Estimated by a model fitted to DFT

When B on C's site next to interstitial Cr in 4H-SiC is calculated with surrogate HSE06 (remark: shallow levels aren't counted), the transition level above valence band (+2/+1) is 0.26 eV.